Output of a DFT surrogate for real and hypothetical materials (not simulated directly).

Formula, Space group, Method, Remark, Result
K2TcOCl5, Pnma, ML-r2SCAN+rVV10 shifted to the HSE06 gap, -, refractive index at 589 nm for light polarized along c 1.96
AgNi(NH3)4(SCN)3, C2/m, ML-r2SCAN+rVV10, -, crystal density 2.17 g/cm3
Sr2CuUO6, I4/m, ML-r2SCAN+U, -, average volume per atom 13.8 A^3/atom
Th8Ti4Ni3Pt, P1, ML-DFT (r2SCAN), -, C11 124 GPa
SrCaY2Se4, P2/m, ML-r2SCAN+rVV10, -, "optical dielectric constant (imaginary part, 633 nm) 1.7"
"glassy Si–C (43 at.% Si and 57 at.% C, 1.996 g/cc)", -, ML-r2SCAN+rVV10, a learned potential made the glass; the potential biases the coordination, mean coordination 3.6
Mn3Co2Si3Rh, P6_322, ML-DFT (r2SCAN), -, imaginary part of the dielectric constant due to interband transitions at 0.5 eV 42.4
YPdCuSn, F-43m, ML-DFT (r2SCAN), -, imaginary part of the dielectric constant due to interband transitions at 2 eV 19.3
Ti4Be4Si3Ge9O36, P-1, ML-DFT (r2SCAN), -, Young's modulus E 242 GPa
vanadium oxytrifluoride, Aem2, ML-r2SCAN+rVV10, -, C12 9 GPa
orthorhombic Li2NiO2, -, ML-DFT (r2SCAN), -, energy difference between the first and second conduction bands 2.50 eV
niobium oxynitride, C2/m, ML-r2SCAN shifted to the HSE06 gap, -, photon energy at which the direct absorption coefficient reaches 1 μm⁻¹ 3.04 eV
VMoB3, Cmcm, ML-DFT (r2SCAN), -, average volume per atom 8.75 A^3/atom
Ca2WO5, P2_12_12_1, ML-r2SCAN+U, -, predicted smallest direct gap 3.73 eV
YScHf2, P2_1/m, ML-DFT (r2SCAN), -, C12 41 GPa
YCuZnAs2, P3m1, ML-DFT (r2SCAN), -, maximum k_t² 0.90 %